Crystal & Symmetry & Method & Result \\
\hline
Mg₄Ru₆RhAu₁₉(101̄) & P2/m, No. 10 & ML-r2SCAN & surface energy 1.10 J/m2 \\
Y5Sc21In14O20 & P1 & ML-r2SCAN & phonon-limited resistivity at 300 K 63 μΩ cm \\